- potassium indium fluoride (K2InF5) in Pnma: ML-r2SCAN CBM effective mass 0.7 m_0
- cesium neodymium sulfide (CsNdS2) in R-3m: ML-r²SCAN+rVV10 CBM effective mass 0.5 m_0
- magnesium scandium telluride (Mg2Sc2Te5) in P6_3/mmc: ML-r²SCAN+rVV10 CBM effective mass 0.7 m_0
- K3Nd(Pt2O4)3·3H2O in P-1: ML-r²SCAN+rVV10 CBM effective mass 2.7 m_0
- Sb2ZnNiO6 in R-3: ML-r²SCAN+U CBM effective mass 0.4 m_0
- AsBrOF4 in Cm: ML-r²SCAN+rVV10 CBM effective mass 1.8 m_0
- lanthanum cobalt oxide (La25CoO39) in P3m1: ML-r2SCAN CBM effective mass 29 m_0
- lead gallium oxide (PbGa4O7) in C2/c: ML-r2SCAN CBM effective mass 0.7 m_0